- orthorhombic Al₂Ni₈Si in Cmmm: ML-r²SCAN Drude plasma energy ħΩ_p 3.52 eV
- Au2GaAl6 in Immm: ML-r²SCAN Drude plasma energy ħΩ_p 5.79 eV
- YScGe4PdRh3 in P-4m2: ML-r²SCAN Drude plasma energy ħΩ_p 3.96 eV
- Ti2ZnIr9 in Imma: ML-r²SCAN Drude plasma energy ħΩ_p 4.42 eV